Rough figures, taken from calculations and perturbed at random

We ran approximate HSE06 on Li at a site normally held by Ga adjacent to In substituting for Ga in β-Ga2O3 (C2/m) (remark: the host may rearrange around In_Ga–Li_Ga(+1)) and found that its transition level above valence band (+1/0) is 0.79 eV.

When a single O vacancy immediately neighbouring Al substituting for Hf in ferroelectric orthorhombic HfO2 is calculated with approximate HSE06, the transition level above valence band (0/-1) is 4.66 eV.

When zinc substituting for gallium beside a magnesium atom occupying a gallium site in wurtzite GaN (P63mc) is calculated with approximate HSE06, the ε(-1/-2) referenced to the valence band edge is 0.42 eV.